Surrogate-model predictions for possibly hypothetical materials:

Q: What does ML-r²SCAN+rVV10 give for BaCoSb₂ in #10?
A: The 66 component of the elastic stiffness tensor in Voigt notation is 32.1 GPa.

Task: estimate the ML-r²SCAN result for Ba₄PdAu in #123.
Answer: 66 component of the elastic stiffness tensor in Voigt notation 9.6 GPa

Task: estimate the ML-r²SCAN+U result for Ba4Sr3Ni9Pd6F44 in P4/nmm.
Answer: 66 component of the elastic stiffness tensor in Voigt notation 35.2 GPa

Task: estimate the ML-r²SCAN+rVV10 result for P₅GaSb₄ in #139.
Answer: 66 component of the elastic stiffness tensor in Voigt notation 89.0 GPa

Task: estimate the ML-r²SCAN+rVV10 result for CsIn₂SbAs in #59.
Answer: 66 component of the elastic stiffness tensor in Voigt notation 17.7 GPa

Q: What does ML-r²SCAN give for LaTiCu₂ in #123?
A: The 66 component of the elastic stiffness tensor in Voigt notation is 41.7 GPa.

Task: estimate the ML-r²SCAN+rVV10 result for ZrNbMoS5 in Cmc21.
Answer: 66 component of the elastic stiffness tensor in Voigt notation 41.8 GPa

Q: What does ML-r²SCAN give for Sr₃LaGa₇Cu₆ in #66?
A: The 66 component of the elastic stiffness tensor in Voigt notation is 33.9 GPa.

Task: estimate the ML-r²SCAN result for Y₂Mg₄AgGe₃ in #115.
Answer: 66 component of the elastic stiffness tensor in Voigt notation 42.2 GPa

Q: What does ML-r²SCAN give for Hf₃Pd₂Ir in #123?
A: The 66 component of the elastic stiffness tensor in Voigt notation is 44.8 GPa.

Q: What does ML-r²SCAN give for LaNiGa₆ in #123?
A: The 66 component of the elastic stiffness tensor in Voigt notation is 44.2 GPa.

Task: estimate the ML-r²SCAN result for Fe6PSi in P4/mmm.
Answer: 66 component of the elastic stiffness tensor in Voigt notation 90.7 GPa

Task: estimate the ML-r²SCAN+U result for Sr₂VO(PO₄)₂ in #9.
Answer: 66 component of the elastic stiffness tensor in Voigt notation 55.7 GPa

Q: What does ML-r²SCAN give for Rb₃PdH₅ in #127?
A: The 66 component of the elastic stiffness tensor in Voigt notation is 8.5 GPa.

Task: estimate the ML-r²SCAN result for Ta3ZnO in Cmcm.
Answer: 66 component of the elastic stiffness tensor in Voigt notation 140.2 GPa

Q: What does ML-r²SCAN give for CaLu₂SnC in #123?
A: The 66 component of the elastic stiffness tensor in Voigt notation is 68.9 GPa.